ML-DFT (r2SCAN) predicts that Cs3SnF7 [P4/mbm] has a phonon free energy F_ph(200 K) of 6 meV per atom.